As6PdGa [Pm-3] by ML-DFT (r2SCAN) => interband ε2 (1 eV) 28.1
Ca2Pt4InSn3 [P-4m2] by ML-DFT (r2SCAN) => interband ε2 (1 eV) 33.8
LaTaLi [Cmmm] by ML-DFT (r2SCAN) => interband ε2 (1 eV) 39.6
Co3GeGa2 [P4/mmm] by ML-DFT (r2SCAN) => interband ε2 (1 eV) 13.7
TaNi2Rh [Amm2] by ML-DFT (r2SCAN) => interband ε2 (1 eV) 39.1
LaThSe2 [R-3m] by ML-DFT (r2SCAN) => interband ε2 (1 eV) 6.7
BaAg2Ga2 [P4/nmm] by ML-DFT (r2SCAN) => interband ε2 (1 eV) 35.8
Y3Sc3Ni10P9 [P4/mmm] by ML-DFT (r2SCAN) => interband ε2 (1 eV) 26.0
Sc3Mn2Nb4Ni6 [Cmcm] by ML-DFT (r2SCAN) => interband ε2 (1 eV) 43.9
Pt2AgAu [P4/mmm] by ML-DFT (r2SCAN) => interband ε2 (1 eV) 29.7
Ba2Zn3Nb [Fmmm] by ML-DFT (r2SCAN) => interband ε2 (1 eV) 32.5
Mg14SiBi [P-6m2] by ML-DFT (r2SCAN) => interband ε2 (1 eV) 74
La2InGa2 [P4/mbm] by ML-DFT (r2SCAN) => interband ε2 (1 eV) 35.7
CaY2ScAs4 [P2/m] by ML-DFT (r2SCAN) => interband ε2 (1 eV) 12.9
Sc4Ni2RuIn [R-3m] by ML-DFT (r2SCAN) => interband ε2 (1 eV) 27.0
AuSi2Sb4 [I-42m] by ML-DFT (r2SCAN) => interband ε2 (1 eV) 17.2
Sr2Ni2Ge [Fdd2] by ML-DFT (r2SCAN) => interband ε2 (1 eV) 31.4
Y24Ga21Fe8Ge16Ru3 [P2_1/m] by ML-DFT (r2SCAN) => interband ε2 (1 eV) 27.8
Ti16VCo2Si17 [Cm] by ML-DFT (r2SCAN) => interband ε2 (1 eV) 38.5
MgPd2Ir [Immm] by ML-DFT (r2SCAN) => interband ε2 (1 eV) 44.4
Ba6NiMg5 [Cmmm] by ML-DFT (r2SCAN) => interband ε2 (1 eV) 18.1
BaSr2Ca2LaCr6 [Amm2] by ML-DFT (r2SCAN) => interband ε2 (1 eV) 24.6
La3RhGa3Hf2 [P-62m] by ML-DFT (r2SCAN) => interband ε2 (1 eV) 37.3
CaSb [P-62m] by ML-r2SCAN+rVV10 => interband ε2 (1 eV) 0.82
MgCoCuGa [F-43m] by ML-DFT (r2SCAN) => interband ε2 (1 eV) 20.2
Sr6PdPt2 [P-31m] by ML-DFT (r2SCAN) => interband ε2 (1 eV) 25.6
MgCu3Pd3P4 [P-6m2] by ML-DFT (r2SCAN) => interband ε2 (1 eV) 36.5
BaCaCu6 [Amm2] by ML-DFT (r2SCAN) => interband ε2 (1 eV) 34.1
Pd2Cu2Ga7 [I-42d] by ML-DFT (r2SCAN) => interband ε2 (1 eV) 48.3
La4F5Cl [C2/m] by ML-r2SCAN+rVV10 => interband ε2 (1 eV) 12.6
Ca4Fe2AuSn [R-3m] by ML-DFT (r2SCAN) => interband ε2 (1 eV) 31.9
Mg2AuZn [Cmcm] by ML-DFT (r2SCAN) => interband ε2 (1 eV) 50.5